Estimates for ideal, clean interfaces

ML-r²SCAN+rVV10 gives cubic FeS$_{2}$(100)/kesterite Cu$_{2}$ZnSnS$_{4}$(001) a work per unit area to separate the interface into two free surfaces of 0.93 J m⁻². ML-r²SCAN+rVV10 gives Fd-3m NdMg2(100) on P-3m1 MgCl2(0001) (remark: this method failed a lab check: work of separation) a work per unit area to separate the interface into two free surfaces of 0.27 J m⁻². ML-r²SCAN+rVV10 predicts that I4/mmm HfH2(101) on C2/c BiO2(100) (remark: this method failed a lab check: work of separation) has a work per unit area to separate the interface into two free surfaces of 2.61 J m⁻². ML-r²SCAN+rVV10 gives hexagonal K$_{3}$Bi(10$\bar{1}$1)/rhombohedral CuRhO$_{2}$(01$\bar{1}$2) a work per unit area to separate the interface into two free surfaces of 1.17 J m⁻². ML-r²SCAN+rVV10 predicts that cubic BaSnO$_{3}$(110)/cubic CuI(110) has a work per unit area to separate the interface into two free surfaces of 0.99 J m⁻². ML-r²SCAN+rVV10 gives hexagonal AlB$_{2}$(0001)/tetragonal LaOF(101) (remark: this method failed a lab check: work of separation) a work per unit area to separate the interface into two free surfaces of 1.22 J m⁻². ML-r²SCAN+rVV10 predicts that orthorhombic Ru$_{5}$Si$_{3}$(100)/orthorhombic CaAg(010) has a work per unit area to separate the interface into two free surfaces of 2.83 J m⁻². ML-r²SCAN+rVV10 predicts that the B-terminated aluminium diboride-structured MgB$_{2}$(0001)–Be(0001) interface (remark: this method has passed no lab check, and failed one on pairs that react) has a reversible work per unit area to separate the interface into two free surfaces of 4.32 J m⁻². ML-r²SCAN+rVV10 predicts that tetragonal TiAl(101)/tetragonal CuAlSe$_{2}$(103) (remark: this method failed a lab check: work of separation) has a work per unit area to separate the interface into two free surfaces of 1.96 J m⁻². ML-r²SCAN+rVV10 gives B2 HoRh(110)/hexagonal NiSb(0001) a work per unit area to separate the interface into two free surfaces of 3.13 J m⁻². ML-r²SCAN+rVV10 predicts that Rh(001) on TiB(210) (FeB structure) (remark: this method has passed no lab check, and failed one on pairs that react) has a reversible work per unit area to separate the interface into two free surfaces of 5.43 J m⁻². ML-r²SCAN+rVV10 gives tetragonal TaMoN(001)/monoclinic TaON(100) (remark: this method failed a lab check: work of separation) a work per unit area to separate the interface into two free surfaces of 1.56 J m⁻². ML-r²SCAN+rVV10 predicts that cubic ScPt$_{3}$(111)/cubic LaH$_{2}$(110) has a work per unit area to separate the interface into two free surfaces of 2.19 J m⁻². ML-r²SCAN+rVV10 gives I4/m Hf5Te4(110) on I41/amd YSi2(101) a work per unit area to separate the interface into two free surfaces of 1.45 J m⁻². ML-r²SCAN+rVV10 predicts that orthorhombic GdAlO$_{3}$(100)/monoclinic InTaO$_{4}$(110) has a work per unit area to separate the interface into two free surfaces of 2.06 J m⁻². ML-r²SCAN+rVV10 predicts that the X1 oxyorthosilicate-structured La$_{2}$SiO$_{5}$(100)–Tl(0001) interface (remark: this method failed a lab check: a work of adhesion's change between two substrates) has a reversible work per unit area to separate the interface into two free surfaces of 0.59 J m⁻².